At the ML-r²SCAN+rVV10 with HSE06 band edges level, Im-3m W(100) on C2/m SrBi2O4(100) (remark: this method failed a lab check) shows an electron barrier of 0.39 eV.

According to ML-r²SCAN, hexagonal B8 Mg2 Ni1 Ta1 (P6/mmm) has a predicted band gap of 0.00 eV.